Machine-learning estimates, not calculations

{"formula": "TiSi2(010) [Cmcm]/cubic La(100) stack", "xc": "surrogate r²SCAN+rVV10", "work of separation per unit area [J/m^2]": 2.79}
{"formula": "Ni3Sn4(100)/MgGeP2(110) stack", "xc": "surrogate r²SCAN+rVV10", "remark": "this method failed a lab check: work of separation", "work of separation per unit area [J/m^2]": 2.04}
{"formula": "YPt2(100)/Ir(100) stack", "xc": "surrogate r²SCAN+rVV10", "work of separation per unit area [J/m^2]": 4.51}
{"formula": "Fm-3m LaSb(100) on R-3c AlF3(10-14)", "xc": "surrogate r²SCAN+rVV10", "remark": "this method failed a lab check: work of separation", "work of separation per unit area [J/m^2]": 0.74}
{"formula": "LaPt2(100)/KMgF3(100) stack", "xc": "surrogate r²SCAN+rVV10", "remark": "this method failed a lab check: work of separation", "work of separation per unit area [J/m^2]": 1.43}
{"formula": "bcc W(100)/Ba2PbO4(110) stack", "xc": "surrogate r²SCAN+rVV10", "remark": "this method failed a lab check: work of separation", "work of separation per unit area [J/m^2]": 4.08}
{"formula": "Mo-terminated MoB2(0001)/Ag(111) interface", "xc": "surrogate r²SCAN+rVV10", "remark": "this method has passed no lab check, and failed one on pairs that react", "interface separation energy [J/m^2]": 3.04}
{"formula": "TiN(100)/Hf5Te4(110) stack", "xc": "surrogate r²SCAN+rVV10", "work of separation per unit area [J/m^2]": 1.08}
{"formula": "Ir2Si(001)/MoGe2(001) stack", "xc": "surrogate r²SCAN+rVV10", "work of separation per unit area [J/m^2]": 3.55}
{"formula": "CoGe2(111)/Pt2Si(100) stack", "xc": "surrogate r²SCAN+rVV10", "work of separation per unit area [J/m^2]": 2.38}
{"formula": "Pm-3m PbTiO3(100) on Fd-3m MgAl2O4(100)", "xc": "surrogate r²SCAN+rVV10", "work of separation per unit area [J/m^2]": 2.24}
{"formula": "RuAl(100)/YSi(001) stack", "xc": "surrogate r²SCAN+rVV10", "work of separation per unit area [J/m^2]": 4.61}
{"formula": "ZrN(100)/BeO(10-10) stack", "xc": "surrogate r²SCAN+rVV10", "remark": "this method failed a lab check: work of separation", "work of separation per unit area [J/m^2]": 1}
{"formula": "Pm-3m ZrRu(100) on P63/mmc Cr2AlC(0001)", "xc": "surrogate r²SCAN+rVV10", "work of separation per unit area [J/m^2]": 4.91}
{"formula": "NiSi2(110)/hexagonal La(0001) stack", "xc": "surrogate r²SCAN+rVV10", "work of separation per unit area [J/m^2]": 2.75}
{"formula": "Nb2GaC(0001)/MoB2(10-14) stack", "xc": "surrogate r²SCAN+rVV10", "work of separation per unit area [J/m^2]": 5.06}
{"formula": "Sc(0001) on C(111) (diamond structure)", "xc": "surrogate r²SCAN+rVV10", "remark": "this method failed its lab check", "interface separation energy [J/m^2]": 2.95}
{"formula": "Mo5Si3(101)/SrO(100) stack", "xc": "surrogate r²SCAN+rVV10", "remark": "this method failed a lab check: work of separation", "work of separation per unit area [J/m^2]": 1.31}
{"formula": "Sr-terminated SrZrO3(101)/Zr(0001) interface", "xc": "surrogate r²SCAN+rVV10", "remark": "this method failed a lab check: a work of adhesion's change between two substrates", "interface separation energy [J/m^2]": 1.53}
{"formula": "HoS(100)/Sb2Se3(100) stack", "xc": "surrogate r²SCAN+rVV10", "remark": "this method failed a lab check: work of separation", "work of separation per unit area [J/m^2]": 0.94}
{"formula": "MgAu(110)/Ni3P(101) stack", "xc": "surrogate r²SCAN+rVV10", "work of separation per unit area [J/m^2]": 2.28}
{"formula": "P(010)/CaSO4(001) stack", "xc": "surrogate r²SCAN+rVV10", "work of separation per unit area [J/m^2]": 0.23}
{"formula": "MoO3(100)/CaH2(001) stack", "xc": "surrogate r²SCAN+rVV10", "work of separation per unit area [J/m^2]": 0.77}
{"formula": "Ru2Si(010)/Rb2TeCl6(110) stack", "xc": "surrogate r²SCAN+rVV10", "remark": "this method failed a lab check: work of separation", "work of separation per unit area [J/m^2]": 0.78}